Estimated by a model fitted to DFT

Q: What does surrogate DFT-HSE06 give for K migration by the interstitial mechanism in Ge [Fd-3m] (diamond-cubic, charge +1)?
A: The migration barrier is 1.38 eV.